ML-r²SCAN predicts that HoCuNi2(100) surface (space group Cmcm) has a specific surface energy of 1.79 J/m².
ML-r2SCAN+U gives Rb3MnF7(100) surface (space group P4/mbm) a specific surface energy of 0.26 J/m².
ML-r²SCAN gives CaAuGaO4(110) surface (space group Pnna) a specific surface energy of 0.99 J/m².
ML-r²SCAN gives Ba2Ag3Zn4In(100) surface (space group P-4m2) a specific surface energy of 0.71 J/m².
ML-r2SCAN+rVV10 predicts that Ga5Ge3N(110) surface (space group Pnma) has a specific surface energy of 0.89 J/m².
ML-r²SCAN predicts that the (100) surface of LaF3 (space group Pm-3m) has a specific surface energy of 0.45 J/m².
ML-r²SCAN gives the (11-24) surface of Ir3P2 (space group P-6m2) a specific surface energy of 1.36 J/m².
ML-r²SCAN gives La2ZnHfO6(01-12) surface (space group R-3) a specific surface energy of 1.17 J/m².